compound  theory  remark  work of separation [J/m^2]
Ni(111)/YB6(111)  ML-r2SCAN+rVV10  this method failed a lab check  3.0